ML estimates for known or invented materials:

[ML-r2SCAN+rVV10, against HSE06's band edges] InGa2As3 (space group Cc), copper dopant on a gallium site (CuGa): distance of the deepest charge transition level from the closer band edge = 0.339 eV
[ML-r2SCAN+rVV10, against HSE06's band edges] LiCdTeCl (space group I212121), S on Cl's site: distance of the deepest charge transition level from the closer band edge = 0.71 eV
[ML-r2SCAN, against HSE06's band edges] In4GeS4 (space group Pa-3), lithium dopant on an indium site (LiIn): distance of the deepest charge transition level from the closer band edge = 0.99 eV
[ML-r2SCAN+rVV10, against HSE06's band edges] CdZn2Se3 (space group Cc), K on Zn's site: distance of the deepest charge transition level from the closer band edge = 0.56 eV
[ML-r2SCAN+rVV10, against HSE06's band edges] TbSb3Te6 (space group P21/m), interstitial H (remark: 4f levels left out): distance of the deepest charge transition level from the closer band edge = 0.257 eV
[ML-r2SCAN, against HSE06's band edges] ZrSnO4 (space group Cmmm), carbon interstitial defect (C_i): distance of the deepest charge transition level from the closer band edge = 1.19 eV
[ML-r2SCAN, against HSE06's band edges] InGa3P4 (space group P-43m), Au on Ga's site: distance of the deepest charge transition level from the closer band edge = 0.82 eV
[ML-r2SCAN+rVV10, against HSE06's band edges] AgInI2 (space group I4/mcm), interstitial N: distance of the deepest charge transition level from the closer band edge = 0.431 eV
[ML-r2SCAN, against HSE06's band edges] LiBaSnSe4 (space group I-4), hydrogen interstitial defect (H_i): distance of the deepest charge transition level from the closer band edge = 0.64 eV
[ML-r2SCAN, against HSE06's band edges] Y2WO6 (space group P321), lithium interstitial defect (Li_i): distance of the deepest charge transition level from the closer band edge = 0.85 eV
[ML-r2SCAN, against HSE06's band edges] La3YO6 (space group R-3), hydrogen interstitial defect (H_i): distance of the deepest charge transition level from the closer band edge = 2.08 eV
[ML-r2SCAN+rVV10, against HSE06's band edges] Cd4ZnMg3S8 (space group C2), sodium dopant on a cadmium site (NaCd): distance of the deepest charge transition level from the closer band edge = 0.68 eV
[ML-r2SCAN+rVV10, against HSE06's band edges] Cd2ZnTe3 (space group Cc), copper dopant on a cadmium site (CuCd): distance of the deepest charge transition level from the closer band edge = 0.482 eV
[ML-r2SCAN, against HSE06's band edges] BeCdSi2As4 (space group I-4), zinc dopant on a cadmium site (ZnCd): distance of the deepest charge transition level from the closer band edge = 0.241 eV
[ML-r2SCAN, against HSE06's band edges] In2O3 (space group Ia-3), germanium interstitial defect (Ge_i): distance of the deepest charge transition level from the closer band edge = 0.58 eV
[ML-r2SCAN, against HSE06's band edges] Bi14Mo5O36 (space group C2), boron interstitial defect (B_i): distance of the deepest charge transition level from the closer band edge = 1.14 eV
[ML-r2SCAN, against HSE06's band edges] MgP2 (space group Pna21), copper dopant on a phosphorus site (CuP): distance of the deepest charge transition level from the closer band edge = 0.79 eV
[ML-r2SCAN, against HSE06's band edges] Hf3SnO8 (space group Immm), aluminum dopant on a hafnium site (AlHf): distance of the deepest charge transition level from the closer band edge = 0.97 eV
[ML-r2SCAN+rVV10, against HSE06's band edges] SiSe2 (space group Ibam), thallium dopant on a silicon site (TlSi): distance of the deepest charge transition level from the closer band edge = 0.96 eV
[ML-r2SCAN+rVV10, against HSE06's band edges] SiSF2 (space group Amm2), W on Si's site: distance of the deepest charge transition level from the closer band edge = 2.10 eV
[ML-r2SCAN, against HSE06's band edges] GaAlAsP (space group R3m), zinc dopant on an aluminum site (ZnAl): distance of the deepest charge transition level from the closer band edge = 0.161 eV
[ML-r2SCAN+rVV10, against HSE06's band edges] Ag5In4I9 (space group I4/mmm), magnesium interstitial defect (Mg_i): distance of the deepest charge transition level from the closer band edge = 0.50 eV
[ML-r2SCAN, against HSE06's band edges] KScS2 (space group R-3m), Ga on S's site: distance of the deepest charge transition level from the closer band edge = 1.24 eV
[ML-r2SCAN, against HSE06's band edges] ordered Mg0.625Zn0.375O (space group Fdd2), lithium dopant on a magnesium site (LiMg): distance of the deepest charge transition level from the closer band edge = 1.20 eV
[ML-r2SCAN, against HSE06's band edges] CaTiO3 (space group C2/c), erbium interstitial defect (Er_i) (remark: 4f levels left out): distance of the deepest charge transition level from the closer band edge = 1.33 eV
[ML-r2SCAN, against HSE06's band edges] Bi3ScO6 (space group R-3), Rh on Bi's site: distance of the deepest charge transition level from the closer band edge = 1.46 eV
[ML-r2SCAN+rVV10, against HSE06's band edges] Fr3Bi2I6Br3 (space group P-3m1), Te on I's site: distance of the deepest charge transition level from the closer band edge = 0.95 eV
[ML-r2SCAN+rVV10, against HSE06's band edges] SiSeS (space group P21/c), tin dopant on a silicon site (SnSi): distance of the deepest charge transition level from the closer band edge = 1.05 eV
[ML-r2SCAN+rVV10, against HSE06's band edges] ordered Mg0.25Cd0.75S (space group P-43m), antimony dopant on a sulfur site (SbS): distance of the deepest charge transition level from the closer band edge = 1.31 eV
[ML-r2SCAN+rVV10, against HSE06's band edges] Mg2Cd3TeS4 (space group I-4m2), nickel dopant on a magnesium site (NiMg): distance of the deepest charge transition level from the closer band edge = 0.54 eV
[ML-r2SCAN+rVV10, against HSE06's band edges] AgSnI5 (space group C2/m), barium dopant on a tin site (BaSn): distance of the deepest charge transition level from the closer band edge = 0.51 eV